# Learned estimates of DFT results for real and hypothetical materials (not calculations)

Ag2Rh2SeO3 (C2) by ML-r²SCAN (remark: without LO-TO splitting) -> top zone-centre optical mode 577 cm⁻¹
VNb2B4 (Immm, orthorhombic) by ML-r²SCAN (remark: without LO-TO splitting) -> top zone-centre optical mode 767 cm⁻¹
Ge3Se4 (P2_1/c, monoclinic) by ML-r²SCAN (remark: without LO-TO splitting) -> top zone-centre optical mode 255 cm⁻¹
Zn2(NO3)(OH)3 (P-62m) by ML-r²SCAN (remark: without LO-TO splitting) -> top zone-centre optical mode 3775 cm⁻¹
NbTiLaO6 (P312, trigonal) by ML-PBE0 (remark: without LO-TO splitting) -> top zone-centre optical mode 741 cm⁻¹
TlAg7(P2O7)4 (P1) by ML-r²SCAN (remark: without LO-TO splitting) -> top zone-centre optical mode 1153 cm⁻¹
C14H10Cl2N2O (P-1, triclinic) by ML-r2SCAN+rVV10 (remark: without LO-TO splitting) -> top zone-centre optical mode 3177 cm⁻¹
PtTaY (P4/nmm, tetragonal) by ML-r²SCAN (remark: without LO-TO splitting) -> top zone-centre optical mode 202 cm⁻¹